Estimates, from a fitted model

ML-estimated lattice thermal conductivity [W/(m K)]
RbTl5S3: 0.52
Rb3PRu2: 1.54
K0.25Rb0.75Li2As: 1.40
Ga0.61Cu0.6223Ag0.0127Ge0.38S2: 4.10
Ba₁₄Sn₃As₁₂: 0.83
CaIn₂Se₄: 1.39
LiMn2.65Zn15.0955Cd0.7945In3.46: 2.06
Cu0.37Ag0.63InTe2: 1.70